* Ba₂NiPaO₆ (barium nickel protactinium oxide) (space group Fm3̄m): ML-r²SCAN+U bulk elastic modulus 137 GPa
* HfSnSiO₆ (space group P4₂nm): ML-DFT (r2SCAN) ΔHf -2.7 eV atom⁻¹
* TaNb₂Be₉ intermetallic (space group R3̄m), neutral Be monovacancy, at the Be-rich extreme: ML-DFT (r2SCAN) defect formation enthalpy ΔHf 2.4 eV
* CsSrBiO₃ (cesium strontium bismuth oxide) (space group P1): ML-r²SCANh optical dielectric constant 3.2